Estimated by a model fitted to DFT

Formula & System & Theory & Remark & Result \\
\hline
wurtzite AlN & In–Zn defect pair (In_{Al}–Zn_{Al}) & surrogate DFT-HSE06 & shallow levels aren't counted & (0/-) CTL below the CBM 4.65 eV \\
monoclinic ZrO2 & As–W defect pair (As_{O}–W_{Zr}) & ML-predicted DFT-HSE06 & shallow levels aren't counted & (5+/4+) CTL below the CBM 3.52 eV \\